Values estimated by a neural network for known or invented materials:

We ran an ML model of a dielectric-dependent hybrid+SOC on β-Al0.75Ga1.25O3/β-Al0.5In0.5GaO3 on β-Al0.75In0.25GaO3(010) (remark: this method failed a lab check) and found that its hole barrier from the first layer into the second is -0.20 eV.
When the junction between SrSn0.5Zr0.5O3 and KTaO3, (001) orientation, at the in-plane lattice constant of Ba0.5Sr0.5ZrO3 is calculated with an ML model of a dielectric-dependent hybrid+SOC (remark: this method failed a lab check), the hole barrier from the first layer into the second is -0.67 eV.
We ran an ML model of a dielectric-dependent hybrid+SOC on the junction between BiGaO3 and AgNbO3, (001) orientation, at the in-plane lattice constant of NdGaO3 (remark: this method failed a lab check) and found that its hole barrier from the first layer into the second is -0.09 eV.
When the junction between PbHfO3 and Bi0.5La0.5InO3, (001) orientation, at the in-plane lattice constant of SrTiO3 is calculated with an ML model of a dielectric-dependent hybrid+SOC (remark: this method failed a lab check), the hole barrier from the first layer into the second is 0.08 eV.
We ran an ML model of a dielectric-dependent hybrid+SOC on the junction between Pb0.5Ca0.5HfO3 and Sr0.5Pb0.5Hf0.75Ge0.25O3, (001) orientation, at the in-plane lattice constant of KTaO3 (remark: this method failed a lab check) and found that its hole barrier from the first layer into the second is 0.32 eV.
We ran an ML model of a dielectric-dependent hybrid+SOC on the junction between PbTi0.75Zr0.25O3 and KNbO3, (001) orientation, at the in-plane lattice constant of Ba0.5Sr0.5TiO3 (remark: this method failed a lab check) and found that its hole barrier from the first layer into the second is 0.93 eV.
We ran an ML model of a dielectric-dependent hybrid+SOC on the junction between Pb0.5Sr0.5ZrO3 and Na0.5K0.5TaO3, (001) orientation, at the in-plane lattice constant of K0.5Ag0.5TaO3 (remark: this method failed a lab check) and found that its hole barrier from the first layer into the second is 1.09 eV.
We ran an ML model of a dielectric-dependent hybrid+SOC on the junction between PbGe0.5Hf0.5O3 and CaSnO3, (001) orientation, at the in-plane lattice constant of LSAT (remark: this method failed a lab check) and found that its hole barrier from the first layer into the second is 1.63 eV.
When the junction between BaZrO3 and Y0.5La0.5ScO3, (001) orientation, at the in-plane lattice constant of AgNbO3 is calculated with an ML model of a dielectric-dependent hybrid+SOC (remark: this method failed a lab check), the hole barrier from the first layer into the second is -0.42 eV.
We ran an ML model of a dielectric-dependent hybrid+SOC on the junction between Na0.5K0.5SbO3 and PbTiO3, (001) orientation, at the in-plane lattice constant of BiAl0.75Sc0.25O3 (remark: this method failed a lab check) and found that its hole barrier from the first layer into the second is -2.04 eV.
We ran an ML model of a dielectric-dependent hybrid+SOC on the junction between Pb0.5Sr0.5HfO3 and Pb0.5Ba0.5HfO3, (001) orientation, at the in-plane lattice constant of SrZr0.75Hf0.25O3 (remark: this method failed a lab check) and found that its hole barrier from the first layer into the second is 0.31 eV.
When the junction between Sr0.5Pb0.5Hf0.75Sn0.25O3 and SrSnO3, (001) orientation, at the in-plane lattice constant of Ba0.5Pb0.5ZrO3 is calculated with an ML model of a dielectric-dependent hybrid+SOC (remark: this method failed a lab check), the hole barrier from the first layer into the second is 1.08 eV.
We ran an ML model of a dielectric-dependent hybrid+SOC on K0.5Ag0.5NbO3/NaSbO3 on LaInO3(001) (remark: this method failed a lab check) and found that its hole barrier from the first layer into the second is 0.71 eV.
When LaScO3/LaGa0.25Sc0.75O3 on SrTiO3(001) is calculated with an ML model of a dielectric-dependent hybrid+SOC (remark: this method failed a lab check), the hole barrier from the first layer into the second is 0.01 eV.
When the junction between CaSnO3 and Ag0.5K0.5TaO3, (001) orientation, at the in-plane lattice constant of KTaO3 is calculated with an ML model of a dielectric-dependent hybrid+SOC (remark: this method failed a lab check), the hole barrier from the first layer into the second is -0.90 eV.
When the junction between β-Ga1.25Al0.75O3 and β-Ga1.75In0.25O3, (010) orientation, at the in-plane lattice constant of β-Al0.5In0.25Ga1.25O3 is calculated with an ML model of a dielectric-dependent hybrid+SOC (remark: this method failed a lab check), the hole barrier from the first layer into the second is 0.06 eV.
We ran an ML model of a dielectric-dependent hybrid+SOC on the junction between Ca0.5Sr0.5ZrO3 and Ag0.5K0.5TaO3, (001) orientation, at the in-plane lattice constant of KTa0.75Nb0.25O3 (remark: this method failed a lab check) and found that its hole barrier from the first layer into the second is -0.62 eV.
When BaZr0.25Ti0.75O3/SrZr0.75Hf0.25O3 on LaScO3(001) is calculated with an ML model of a dielectric-dependent hybrid+SOC (remark: this method failed a lab check), the hole barrier from the first layer into the second is 0.66 eV.
When the junction between β-Ga1.75In0.25O3 and β-Al1.25In0.5Ga0.25O3, (001) orientation, at the in-plane lattice constant of β-Al0.5Ga1.5O3 is calculated with an ML model of a dielectric-dependent hybrid+SOC (remark: this method failed a lab check), the hole barrier from the first layer into the second is 0.10 eV.
We ran an ML model of a dielectric-dependent hybrid+SOC on BaZrO3/PbSnO3 on Ba0.5Sr0.5Hf0.25Sn0.75O3(001) (remark: this method failed a lab check) and found that its hole barrier from the first layer into the second is -0.81 eV.
When the junction between β-Al0.75In0.5Ga0.75O3 and β-Ga0.5Al1.5O3, (010) orientation, at the in-plane lattice constant of β-Al1.25In0.25Ga0.5O3 is calculated with an ML model of a dielectric-dependent hybrid+SOC (remark: this method failed a lab check), the hole barrier from the first layer into the second is 0.24 eV.
When the junction between YInO3 and AgSbO3, (001) orientation, at the in-plane lattice constant of AgSbO3 is calculated with an ML model of a dielectric-dependent hybrid+SOC (remark: this method failed a lab check), the hole barrier from the first layer into the second is -0.47 eV.
When the junction between KTaO3 and NaNbO3, (001) orientation, at the in-plane lattice constant of SrHf0.5Sn0.5O3 is calculated with an ML model of a dielectric-dependent hybrid+SOC (remark: this method failed a lab check), the hole barrier from the first layer into the second is -0.19 eV.
We ran an ML model of a dielectric-dependent hybrid+SOC on the junction between PbTiO3 and SrHf0.5Zr0.5O3, (001) orientation, at the in-plane lattice constant of SrTiO3 (remark: this method failed a lab check) and found that its hole barrier from the first layer into the second is 1.56 eV.
We ran an ML model of a dielectric-dependent hybrid+SOC on the junction between BaSn0.25Hf0.75O3 and PbSnO3, (001) orientation, at the in-plane lattice constant of Ba0.5Pb0.5TiO3 (remark: this method failed a lab check) and found that its hole barrier from the first layer into the second is -0.88 eV.
We ran an ML model of a dielectric-dependent hybrid+SOC on β-Al0.75In0.5Ga0.75O3/β-Ga2O3 on β-Al0.25Ga1.75O3(010) (remark: this method failed a lab check) and found that its hole barrier from the first layer into the second is 0.08 eV.
We ran an ML model of a dielectric-dependent hybrid+SOC on the junction between AgNbO3 and LaSc0.75Ga0.25O3, (001) orientation, at the in-plane lattice constant of CaTiO3 (remark: this method failed a lab check) and found that its hole barrier from the first layer into the second is 1.00 eV.
When the junction between Bi0.5Y0.5InO3 and SrSnO3, (001) orientation, at the in-plane lattice constant of LaInO3 is calculated with an ML model of a dielectric-dependent hybrid+SOC (remark: this method failed a lab check), the hole barrier from the first layer into the second is 1.31 eV.
When the junction between Ca0.5Ba0.5HfO3 and SrHfO3, (001) orientation, at the in-plane lattice constant of NdScO3 is calculated with an ML model of a dielectric-dependent hybrid+SOC (remark: this method failed a lab check), the hole barrier from the first layer into the second is 0.01 eV.
When the junction between NaSbO3 and Na0.5K0.5NbO3, (001) orientation, at the in-plane lattice constant of Ba0.5Pb0.5TiO3 is calculated with an ML model of a dielectric-dependent hybrid+SOC (remark: this method failed a lab check), the hole barrier from the first layer into the second is -0.64 eV.
We ran an ML model of a dielectric-dependent hybrid+SOC on the junction between NaSb0.5Ta0.5O3 and CaSn0.75Hf0.25O3, (001) orientation, at the in-plane lattice constant of NaTa0.5Sb0.5O3 (remark: this method failed a lab check) and found that its hole barrier from the first layer into the second is -0.12 eV.
We ran an ML model of a dielectric-dependent hybrid+SOC on the junction between Na0.5K0.5TaO3 and PbTiO3, (001) orientation, at the in-plane lattice constant of NaTaO3 (remark: this method failed a lab check) and found that its hole barrier from the first layer into the second is -1.49 eV.